Throughout this document, values are a machine-learned model's estimates of what the named functional would produce, not calculations or measurements. Some random noise has been added.

For the Cl_Si substitutional defect next to a single Mo atom replacing Si in silicon, ML-HSE06 gives the pair binding energy (energy of the isolated neutral defects minus that of the neutral pair) as about 1.7 eV.
The ML-HSE06 result for the binding energy (cost of moving the two defects far apart, all species neutral) of an extra Mo atom between lattice sites next to substitutional Ba in silicon is about 2.17 eV.
Applied to silicon containing one Pd atom in an interstitial position attached to a vacant site bordered by one Al in substitutional positions (remark: all defects neutral), ML-HSE06 gives the incremental interstitial binding energy as about 3.4 eV.
The ML-HSE06 prediction for the neutral complex binding energy of the Hf interstitial with a single Sc atom replacing Si as its nearest neighbour in SiGe, ordered as zinc blende (the real alloy is random) is 1.8 eV.
The ML-HSE06 neutral complex binding energy for the S interstitial directly beside one Ag atom in place of a host Ge atom in SiGe, ordered as zinc blende (the real alloy is random) is 1.56 eV.
Modelling the complex formed when interstitial Hf joins a dopant-vacancy complex of composition TeV in Si (Fd-3m) with ML-HSE06, one finds that the capture energy (drop in energy on adding one neutral interstitial to the neutral cluster) is about 3.5 eV.
We consider a cluster of two P substituted next to a vacancy in germanium with Al at an interstitial site attached, for which the ML-HSE06 attachment energy (one extra neutral interstitial joining a neutral cluster, positive if bound) is about 5.1 eV.
ML-HSE06 | N at an interstitial site bound to the dopant-decorated vacancy As3V in silicon | capture energy (drop in energy on adding one neutral interstitial to the neutral cluster) | 1.43 eV
Our ML-HSE06 estimate of the trap binding energy (last interstitial only, all species neutral, positive if trapped) for interstitial Ti bound to the dopant-decorated vacancy PV in silicon is about 2.9 eV.
